compound & symmetry & method & remark & result \\
\hline
amorphous Si55Hf22Y13Bi10 oxide & - & ML-r2SCAN+rVV10 & a learned potential made the glass & Young's modulus of elasticity 80 GPa \\
PbSnxTi1−xO3 (x = 0.75)/BiInO3 grown on SrZr0.5Ti0.5O3(001) & - & an ML model of a dielectric-dependent hybrid + spin-orbit coupling & this method failed a lab check & CBO (BiInO3 relative to PbSn0.75Ti0.25O3) 0.4 eV \\
AlSb(110) with a LaSeF(10-10) overlayer & - & ML-r2SCAN+rVV10 with HSE06 band edges & - & VBO (LaSeF relative to AlSb) -1.6 eV \\
GaSb/Hg0.3125Cd0.5625Mg0.125S grown on InP(001) & - & ML-HSE06 + spin-orbit coupling & this method failed a lab check & VBO (GaSb relative to Hg0.3125Cd0.5625Mg0.125S) 1.9 eV \\
Cu3Mg4Ru & P4/mmm, tetragonal & ML-r2SCAN meta-GGA & - & bulk elastic modulus 92 GPa \\
amorphous SiO2/HfO2 stack with an oxide layer whose cations are 75% gallium and 25% gadolinium & - & ML-r2SCAN meta-GGA & a learned potential made the glass; this method failed a lab check; the HfO2 is largely crystalline & ΔV_T -0.06 V \\
Ga0.9P0.1O1.6 in contact with 4H-SiC & - & ML-r2SCAN with hybrid band edges & a learned potential made the glass; this method failed a lab check & CBO (Ga0.9P0.1O1.6 relative to 4H-SiC) -0.6 eV \\
Co2FeAl(111)/cubic ZnS(111)A interface & - & ML-r2SCAN+rVV10 with HSE06 band edges & this method failed a lab check & Schottky barrier height for electrons 1.4 eV \\
CuFeInO4 & P-3m1, trigonal & ML-r2SCANh & - & ε_inf 5.1 \\
amorphous P-Y-Co-Zr alloy (32 at.% Y, 18 at.% Co and 16 at.% Zr, balance P) & - & ML-r2SCAN meta-GGA & a learned potential made the glass & formation energy -1.0 eV atom⁻¹ \\
Mg3O6Te & C2/c, monoclinic & ML-r2SCAN meta-GGA & - & shear elastic modulus 73 GPa \\
PbHfO3/BaTiO3 on PrScO3(001) & - & an ML model of a dielectric-dependent hybrid + spin-orbit coupling & this method failed a lab check & VBO (PbHfO3 relative to BaTiO3) 0.5 eV \\
Ba4GaTaO8 & Cmmm & ML-r2SCAN meta-GGA & - & effective hole mass 2.6 m_e \\
GaHfSi & Cmcm, orthorhombic & ML-r2SCAN meta-GGA & - & bulk elastic modulus 125 GPa \\
Cr3InN & R3, rhombohedral & ML-r2SCAN meta-GGA & - & bulk resistivity at room temperature 94 μΩ-cm \\
amorphous SiTiO4 on GaSb & - & ML-r2SCAN with hybrid band edges & a learned potential made the glass; this method failed a lab check & CBO (SiTiO4 relative to GaSb) 1.6 eV \\
Ni3Pt3Sc2 & Pmmm, orthorhombic & ML-r2SCAN meta-GGA & - & ω_p 3.9 eV \\
Al6O11Sr2 (110) surface & P42/mnm, tetragonal & ML-r2SCAN meta-GGA & - & surface formation energy 1.7 J m-2 \\
Y on 6H-SiC(000-1) & - & ML-r2SCAN with HSE06 band edges & this method failed a lab check & Schottky barrier height for electrons 2.0 eV \\
MgSe1−xTex (x = 0.25)/InAs1−xPx (x = 0.875) grown on InP(001) & - & ML-HSE06 + spin-orbit coupling & this method failed a lab check & VBO (MgSe0.75Te0.25 relative to InAs0.125P0.875) -0.7 eV \\
MgxZn1−xO (x = 0.25)/Mg0.25Cd0.0625Zn0.6875O grown on In0.3125Ga0.6875N(0001) & - & ML-HSE06 + spin-orbit coupling & this method failed a lab check & VBO (Mg0.25Zn0.75O relative to Mg0.25Cd0.0625Zn0.6875O) 0.0 eV \\
K0.5Ag0.5TaO3/LaScO3 on K0.5Na0.5Ta0.5Nb0.5O3(001) & - & an ML model of a dielectric-dependent hybrid + spin-orbit coupling & this method failed a lab check & CBO (LaScO3 relative to K0.5Ag0.5TaO3) 2.5 eV \\
W(110) on a Sc2Si2O7(110) (thortveitite structure) substrate & - & ML-r2SCAN+rVV10 & this method failed a lab check & separation work 1.4 J m-2 \\
In3La2Li (0001) surface & R-3m, rhombohedral & ML-r2SCAN meta-GGA & - & work function φ 2.8 eV \\